Surrogate-model predictions

formula  theory  remark  work of separation [J/m²]
Ga(010)/PtCoO2(11−20) stack  ML-estimated r²SCAN+rVV10  this method has passed no lab check, and failed one on pairs that react  2.54